All results below come from a machine-learned surrogate that estimates what the named method would give; none is a calculation or measurement. Some random noise has been added.

Surrogate r2SCAN best-site segregation energy for Be at a site normally held by Si at the junction of W5Si3 and Si(111) (remark: an idealized interface): about -1.6 eV.
At the surrogate r2SCAN+rVV10 level, the relaxed work of separation (impurity left on the energetically preferred surface) for the Rh(111)/α-cristobalite-type SiO2(101) boundary decorated with 1.3e15 atoms/cm² of O (remark: this method failed a lab check: a work of adhesion's change between two substrates) is 0.3 J/m².
Going by surrogate HSE06, the neutral-pair binding energy for the nearest-neighbour configuration of Y on a host lattice site and the Ti_i defect in Ge (Fd-3m) should be 1.9 eV.
Method: surrogate HSE06; property: neutral complex binding energy; structure: the Ta interstitial and Ga substituting for Ge on neighbouring sites in SiGe, ordered as zinc blende (the real alloy is random); value: 1.3 eV.
The table lists the surrogate HSE06 attachment energy (one extra neutral interstitial joining a neutral cluster, positive if bound) for a monovacancy with three As substituted in its first shell in silicon with a single F interstitial attached as 2.50 eV.
